Estimates from a network trained on simulations for real and hypothetical materials (not first-principles results)

| Formula | Symmetry | System | Functional | Remark | Result |
|---|---|---|---|---|---|
| ScFe4Pt2 | P42/mnm | - | ML-r²SCAN | - | shear modulus 42.3 GPa |
| SrGa2 | Imma | - | ML-r²SCAN | - | shear modulus 37.6 GPa |
| AlGa<sub>2</sub>O<sub>4</sub> | Imma, no. 74 | O vacancy hopping, path: the easiest | ML-r²SCAN on a learned potential's paths | - | migration barrier 1.17 eV |
| amorphous Ga27Ge13Te42Se18 | - | - | ML-r²SCAN with HSE06's shift | a learned potential made the glass; this method failed a lab check | predicted Tauc gap 0.92 eV |
| TiAl (101) coating on M′-fergusonite-type YTaO<sub>4</sub> (010) | - | - | ML-r²SCAN+rVV10 with HSE06 band edges | - | electron barrier height 0.96 eV |
| BaO<sub>16</sub>SrZr<sub>7</sub> | R-3, no. 148 | at a temperature of 300 K | ML-r²SCAN | - | phonon thermal conductivity of the isotopically pure crystal 5.0 W/m-K |
| Fm-3m BaF<sub>2</sub> (111) deposited on Fd-3m Ge (110) | - | - | ML-r²SCAN+rVV10 with HSE06 band edges | - | VBM of BaF<sub>2</sub> relative to Ge -5.87 eV |
| BiGaMnO<sub>6</sub> | P-31c, no. 163 | - | ML-r²SCAN+U | - | conduction-band effective mass 0.41 m_e |
| TiN(001) on MgTiO3(0001) (ilmenite structure) | - | - | ML-r²SCAN+rVV10 with HSE06 band edges | - | electron barrier height 0.73 eV |
| AsNbO<sub>5</sub> | P4/mmm, no. 123 | at a temperature of 300 K | ML-r²SCAN | - | phonon thermal conductivity of the isotopically pure crystal 7.5 W/m-K |
| Ag<sub>2</sub>HgMnSe<sub>3</sub>Te | Cm, no. 8 | neutral Ag-site vacancy (V<sub>Ag</sub>), Ag-rich conditions | ML-r²SCAN+rVV10 | - | defect formation energy 0.62 eV |
| Ga<sub>6</sub>LaZn (201) surface | P4/mmm, no. 123 | - | ML-r²SCAN+rVV10 | - | work function 4.13 eV |
| CdLi<sub>2</sub>S<sub>4</sub>Si (001) surface | I-42m, no. 121 | - | ML-r²SCAN+rVV10 | - | E<sub>vac</sub> − E<sub>VBM</sub> 5.22 eV |
| AlGaAs<sub>2</sub> (001) contacted by YPb<sub>3</sub> | - | - | ML-r²SCAN | - | interfacial energy γ -0.03 J m-2 |
| ML PtS<sub>2</sub> supported on Au (111) | - | - | ML-r²SCAN+rVV10 | - | ideal work of separation (unrelaxed) 0.74 J m-2 |
| Cu<sub>2</sub>Ga<sub>6</sub>Sr | Pnnm, no. 58 | - | ML-r²SCAN+rVV10 | - | formation energy per atom -0.23 eV/atom |
| β-AlIn0.25Ga0.75O3/β-Al0.25In0.25Ga1.5O3 on β-Al0.5In0.25Ga1.25O3(001) | - | - | an ML model of a dielectric-dependent hybrid+SOC | this method failed a lab check | VBM of β-AlIn<sub>0.25</sub>Ga<sub>0.75</sub>O<sub>3</sub> relative to β-Al<sub>0.25</sub>In<sub>0.25</sub>Ga<sub>1.5</sub>O<sub>3</sub> -0.14 eV |
| BeRu<sub>2</sub>Sn (311) surface | Fm-3m, no. 225 | - | ML-r²SCAN | - | specific surface energy 1.90 J m-2 |
| SrHf on an a-Al<sub>2</sub>O<sub>3</sub> substrate | - | - | ML-r²SCAN | a learned potential made the glass | work of separation W<sub>sep</sub> without relaxation 2.48 J m-2 |
| ZnO (0001) contacted by VZn<sub>3</sub> | - | - | ML-r²SCAN with HSE06 band edges | this method failed a lab check | electron barrier height -0.32 eV |
| La3Rh4Zn4 | I-43m | - | ML-r²SCAN | - | ρ(300 K) 84 μΩ·cm |
| Ba<sub>4</sub>BiScSe<sub>9</sub>Zn<sub>2</sub> | Cc, no. 9 | - | ML-r²SCAN+rVV10 | without LO-TO splitting | maximum zone-center phonon frequency (no LO-TO splitting) 265 cm^-1 |
| BaGeF<sub>6</sub> (barium hexafluorogermanate) | R-3m, no. 166 | (11-20) facet | ML-r²SCAN | - | E<sub>vac</sub> − E<sub>VBM</sub> 9.45 eV |
| Mn2PdGaCl | P4/mmm | - | ML-r²SCAN | - | Drude plasma energy ħΩ_p 3.16 eV |